Neural-network predictions (not calculations):

Compound, Space group, Case, Theory, Remark, Result
WP2O7, "P1, triclinic", -, ML-HSE, -, predicted band gap 1.78 eV
Hg2ZnBa3Te4S2, "R3, rhombohedral", -, ML-r2SCAN+rVV10, -, electron band mass 0.254 m_e
RhNiO2 (100), "Pmmm, orthorhombic", -, ML-RPBE, -, RPBE ΔE_ads(*S) -0.66 eV
PtZn2Sn4Se, "P2/m, monoclinic", -, ML-r²SCAN, -, predicted band gap 0.00 eV
Cr3Cs2Te4, "Fmm2, orthorhombic", -, ML-r²SCAN, -, modulus of elasticity in shear 7.8 GPa
CdTlNaTe2, "C2/m, monoclinic", "neutral V_Te, Te-rich", ML-r2SCAN+rVV10, -, defect formation energy 2.19 eV
Au2Mg3Y (102), "Pmc21, orthorhombic", -, ML-r²SCAN, -, specific surface energy 1.03 J/m^2
MoTi3Bi5SmO18 (11-1), "P1, triclinic", -, ML-r²SCAN, -, specific surface energy 0.84 J/m^2
Sc2Ni5Si4, C2, -, ML-r²SCAN, -, predicted band gap 0.00 eV
MnNiC2O6 (11-1), "C2/c, monoclinic", from the bulk band edges, ML-r2SCAN+U, -, ionisation energy 6.57 eV
Cu2Am2O5, "Pna21, orthorhombic", "neutral V_Am, Am-rich", ML-r²SCAN, -, defect formation energy 6.84 eV
CsN3 (110) (I4/mcm) on InTaO4 (010) (P2/c), -, -, ML-r2SCAN+rVV10, this method failed a lab check, W_sep 0.43 J/m^2
In0.875Al0.125As0.6875P0.3125/In0.6875Al0.3125As0.625P0.375 on InP(001), -, -, ML-HSE06+SOC, this method failed a lab check, valence-band edge of In0.875Al0.125As0.6875P0.3125 above that of In0.6875Al0.3125As0.625P0.375 0.17 eV
Zn2Al18Ca4O33, "Pnnm, orthorhombic", -, ML-r²SCAN, without LO-TO splitting, highest Γ-point phonon frequency 974 cm^-1
diamond-structured C (001) covered by Ru (0001), -, -, ML-r2SCAN+rVV10 with HSE06 band edges, -, Φ_Bn 4.46 eV
Ga2TiMgO6, "R3, rhombohedral", -, ML-r2SCAN+U and HSE06, -, low-frequency dielectric constant 18.5